Surrogate-model predictions

Compound; Method; Remark; Result
P63/mmc Sr(0001) on Pnma LaRhO3(110); ML-r2SCAN+rVV10; this method failed a lab check: work of separation; work of separation (WoS) 3.11 J/m²
film of orthorhombic Cu₂GeTe₃(010) on cubic VH₂(110); ML-r2SCAN+rVV10; -; work of separation (WoS) 1.1 J/m²
film of B1 MgO(100) on rhombohedral Sb₂Te₂Se(0001); ML-r2SCAN+rVV10; -; work of separation (WoS) 0.29 J/m²
film of rhombohedral Ni₃C(112̄3) on tetragonal CoSn₂(101); ML-r2SCAN+rVV10; -; work of separation (WoS) 2.98 J/m²
interface between Ga(010) and Ti-terminated 312 MAX-structured Ti₃SiC₂(0001); ML-r2SCAN+rVV10; this method has passed no lab check, and failed one on pairs that react; interfacial cleavage energy 3.68 J/m²
I4/m Ti4O5(101) on I4/mmm In(101); ML-r2SCAN+rVV10; -; work of separation (WoS) 2.25 J/m²
film of cubic RhSi(111) on hexagonal Pt₂Si₃(0001); ML-r2SCAN+rVV10; -; work of separation (WoS) 3.76 J/m²
film of orthorhombic Sr₂Si(100) on hexagonal AlN(101̄0); ML-r2SCAN+rVV10; -; work of separation (WoS) 1.51 J/m²
film of trigonal Er₂O₂Se(0001) on hexagonal ZnO(0001)A; ML-r2SCAN+rVV10; -; work of separation (WoS) 1.91 J/m²
film of tetragonal MoSi₂(101) on cubic perovskite RbCaF₃(110); ML-r2SCAN+rVV10; this method failed a lab check: work of separation; work of separation (WoS) 0.82 J/m²
film of orthorhombic ScSi(010) on tetragonal Ba₂ZnN₂(101); ML-r2SCAN+rVV10; this method failed a lab check: work of separation; work of separation (WoS) 1.31 J/m²
film of pyrite-type PtAs₂(110) on cubic CdSe(110); ML-r2SCAN+rVV10; -; work of separation (WoS) 1.02 J/m²
film of cubic LaZn(100) on NaCl-type LiI(100); ML-r2SCAN+rVV10; this method failed a lab check: work of separation; work of separation (WoS) 0.59 J/m²
film of trigonal SiTe₂(0001) on tetragonal Ta₃B₂(110); ML-r2SCAN+rVV10; -; work of separation (WoS) 3.03 J/m²
interface between Fe(110) and rock salt-structured TiC(001); ML-r2SCAN+rVV10; this method has passed no lab check, and failed one on pairs that react; interfacial cleavage energy 3.56 J/m²
film of trigonal SiO₂(101̄0) on rhombohedral KYS₂(101̄4); ML-r2SCAN+rVV10; -; work of separation (WoS) 1.25 J/m²
film of monoclinic Ta₂Te₃(201̄) on orthorhombic Cr₃C₂(101); ML-r2SCAN+rVV10; -; work of separation (WoS) 0.96 J/m²
P4/nmm BaHfN2(001) on F-43m VFeSb(100); ML-r2SCAN+rVV10; -; work of separation (WoS) 1.91 J/m²
Fm-3m Pd(110) on Pnma SrHfO3(010); ML-r2SCAN+rVV10; this method failed a lab check: work of separation; work of separation (WoS) 1.76 J/m²
R-3m CuAlO2(01-12) on Fd-3m Co3O4(100); ML-r2SCAN+rVV10; -; work of separation (WoS) 1.76 J/m²
film of cubic ScAs(100) on cubic HfRu(110); ML-r2SCAN+rVV10; -; work of separation (WoS) 2.4 J/m²
Fm-3m PtIn2(111) on Pm-3m NbIr3(100); ML-r2SCAN+rVV10; -; work of separation (WoS) 3.17 J/m²
film of orthorhombic ZrSi(001) on hexagonal K₃As(0001); ML-r2SCAN+rVV10; this method failed a lab check: work of separation; work of separation (WoS) 0.86 J/m²
P63/mmc AuSn(10-10) on P-3m1 Pr2O2S(0001); ML-r2SCAN+rVV10; this method failed a lab check: work of separation; work of separation (WoS) 0.64 J/m²